Estimates, from a fitted model

# ML-estimated phononic thermal conductivity [W/(m K)]
SrAuSO: 2.1
AlInSb2: 9
In3GeSbO7 [P-3m1]: 1.8
MgNiYb4: 1.8
Na10Ca3Ag3Ge2As9: 0.79
TlAsP2Se6: 0.52
Sr4Sn3Cu2: 1.8
GaNPt5: 2.9
ScAuIn0.05Sn0.95: 6.5
Pr0.1Zr1.9Sb: 3.2
In0.99Cd0.01Sb0.99Te0.01: 6.1
Eu0.92Sr0.08Mo6S8: 3.5
SiTlO3: 2.7
BaTe0.94Se0.06: 4.5
SmCo8Si0.86Pt4.14: 2.9
ErCoSb: 3.5
Ce5Pb3Sb: 1.6
CeV2Te: 7.9
Bi1.84Ga0.16Se3 [R-3m]: 0.57
Cu0.01Bi2Te2.5Se0.5: 0.8
CaMo0.95W0.05O4: 2.5
Au6BiSb: 0.49
Tb6CoTe2: 2.6
ZrNiBi: 4.4
MgS0.94Se0.06: 7.0
GdZn2Sb2: 2.4
AlSiBi3Te7 [P-3m1]: 0.51
ZnAg2SiTe4: 0.72
EuZn2Bi2: 1.9
CrSe8Ta4: 3.4
SmFeAs2: 4.0
FeSi0.94Ge0.06: 11